Estimated by a model fitted to DFT

With estimated r2SCAN+rVV10, we obtain for NbRu(110) (P4/mmm)/TbMg(100) (Pm-3m) a work per unit area to separate the interface into two free surfaces of 3.26 J/m2.

With estimated r2SCAN+rVV10, we obtain for Pnma GeSe(100) on Fm-3m PbTe(100) a work per unit area to separate the interface into two free surfaces of 0.42 J/m2.

Calculations on SrBiO3(011) (P21/c)/RbDyO2(0001) (R-3m) with estimated r2SCAN+rVV10 yield a work per unit area to separate the interface into two free surfaces of 0.86 J/m2.

With estimated r2SCAN+rVV10, we obtain for P-6m2 LiPd(10-11) on Fd-3m PrMg2(111) a work per unit area to separate the interface into two free surfaces of 1.99 J/m2.

Calculations on Pt(110) (Fm-3m)/NbIr(101) (P4/mmm) with estimated r2SCAN+rVV10 yield a work per unit area to separate the interface into two free surfaces of 4.83 J/m2.

With estimated r2SCAN+rVV10, we obtain for Pnma MoGe2(001) on C2/m In2Ge2O7(010) (remark: this method failed a lab check: work of separation) a work per unit area to separate the interface into two free surfaces of 2.2 J/m2.

Calculations on AlP(111)B (F-43m)/Li2Te(111) (Fm-3m) with estimated r2SCAN+rVV10 yield a work per unit area to separate the interface into two free surfaces of 0.46 J/m2.

With estimated r2SCAN+rVV10, we obtain for Co2MnSn(111) (Fm-3m)/HfO2(001) (P42/nmc) (remark: this method failed a lab check: work of separation) a work per unit area to separate the interface into two free surfaces of 1.84 J/m2.

With estimated r2SCAN+rVV10, we obtain for Bi4Se3(0001) (R-3m)/RuO2(101) (P42/mnm) a work per unit area to separate the interface into two free surfaces of 0.59 J/m2.

With estimated r2SCAN+rVV10, we obtain for TaC(100) (Fm-3m)/YCu5(10-10) (P6/mmm) a work per unit area to separate the interface into two free surfaces of 2.63 J/m2.

Calculations on the Hf(0001)/Al-terminated V2AlC(0001) interface with estimated r2SCAN+rVV10 (remark: this method has passed no lab check, and failed one on pairs that react) yield a reversible work per unit area to separate the interface into two free surfaces of 3.57 J/m2.

With estimated r2SCAN+rVV10, we obtain for Tl(0001) (P63/mmc)/InN(0001)A (P63mc) (remark: this method failed a lab check: work of separation) a work per unit area to separate the interface into two free surfaces of 1.12 J/m2.